Surrogate-model predictions

Ta2GaC(0001)/Nb5B6(010) was studied in estimated r²SCAN+rVV10, where its work of separation equals 4.87 J/m².
Within estimated r²SCAN+rVV10, NiAl(110)/PdP2O6(210) (remark: this method failed a lab check: work of separation) is found to have a work of separation of 1.55 J/m².